Estimated by a model fitted to DFT

According to surrogate HSE06, a complex of nickel replacing an aluminum atom and a Fe_i interstitial in zinc-blende AlAs has a binding energy (positive if they attract) (Ni_Al(-1) + Fe_i(+1) → Ni_Al–Fe_i(0)) of 0.71 eV.

According to ML-predicted HSE06, Y substituting for Ga as a nearest neighbour of a single As atom replacing N in wurtzite GaN [P63mc] (remark: shallow levels aren't counted) has a +1/0 thermodynamic level (from VBM) of 0.62 eV.